Estimates for ideal, clean interfaces

{"formula": "tetragonal MnIr(110) deposited on orthorhombic Y₄C₅(100)", "xc": "surrogate r2SCAN+rVV10", "W_sep [J/m²]": 2.43}
{"formula": "Zn(0001) bonded to Nb₂O₅(111) (B-type pentoxide structure)", "xc": "surrogate r2SCAN+rVV10", "remark": "this method failed a lab check: a work of adhesion's change between two substrates", "W_sep [J/m²]": 0.47}